We used a machine-learned model to estimate what the named method would give for every value below; these are not calculations or measurements. Some random noise has been added.

Note that the ML-predicted HSE06 complex binding energy (> 0 is attractive) for neutral pair from neutral constituents for a bromine–nitrogen defect pair (Br<sub>O</sub>–N<sub>O</sub>) in tetragonal strontium titanium trioxide (#140) is about 2.5 eV.
As for the molybdenum(110)/Co2Si-structured dinickel silicide (100) interface with 9.0 atoms of N per square nanometre (remark: this method has passed no lab check, and failed one on pairs that react), the relaxed work of adhesion with ML-predicted r2SCAN+rVV10 comes out at 2.5 J m-2.
Here the relaxed adhesion energy (work per area to split the interface, minimized over which surface keeps the impurity) for copper(111)/K2NiF4-structured strontium orthotitanate (001) with C at a coverage of 1/2 ML between film and substrate (remark: this method failed a lab check: a work of adhesion's change between two substrates) is given by ML-predicted r2SCAN+rVV10 as 1.1 J m-2.
At the ML-predicted HSE06 level, the interstitial-to-cluster binding energy for an extra Co atom between lattice sites added to a monovacancy with two As substituted in its first shell in diamond cubic elemental silicon (No. 227) (remark: all defects neutral) is about 3.1 eV.
We report the ML-predicted HSE06 binding energy of the complex (neutral pair from neutral constituents, positive = bound) for a defect pair of a substitutional vanadium impurity at the In site and a substitutional Si impurity at the P site in zinc-blende InP (F-43m, no. 216) as 1.3 eV.
System: Co on Si's site next to interstitial Cu in zinc-blende SiGe (F-43m, an ordered alloy); functional: ML-predicted HSE06; binding energy of the complex (neutral defects, positive if bound): about 1.9 eV.
ML-predicted r²SCAN predicts the segregation energy (energy change on moving the dopant from inside the semiconductor to its most stable interface site) for the N interstitial at the interface between ditantalum boride and silicon(001) (remark: an idealized interface) to be -1.5 eV.
The E$_{bind}$ (isolated defects minus complex) for neutral pair from neutral constituents that ML-predicted HSE06 assigns to a complex of hydrogen in an interstitial position and tantalum in an interstitial position in AlAs is 1.8 eV.
The ML-predicted r²SCAN segregation energy (minimum dopant energy over interface sites minus its energy within the semiconductor) for the Ni$_3$Sb (relaxed from COD 1537947)/silicon(111) interface with interstitial Cu (remark: an idealized interface) is about -1.9 eV.
Modelling amorphous Y$_{0.8}$Al$_{0.2}$O$_{1.5}$ on silicon(001) with the Mg_Si substitutional defect at the interface (remark: an idealized interface; a learned potential made the glass) with ML-predicted r²SCAN, one finds that the minimum segregation energy (interface minus semiconductor interior, at the most favourable site) is -1.2 eV.
Evaluating the total binding energy (neutral cluster relative to all its separate neutral parts, positive if bound) for a monovacancy with two Se and one Al substituted in its first shell in diamond-cubic Ge with ML-predicted HSE06 gives 5.1 eV.
ML-predicted r²SCAN puts the solute segregation energy (energy with the dopant at its preferred interface site less that with it in the semiconductor) for the H interstitial at the germanium(001) face beneath a layer of amorphous Lu$_{0.8}$Nb$_{0.2}$O$_{1.7}$ (remark: an idealized interface; a learned potential made the glass) at -0.7 eV.
